# Output of a DFT surrogate

Calculations on TaSi2 on ZnO(10-10) with ML-r2SCAN meta-GGA yield an interface energy of 1.3 J/m².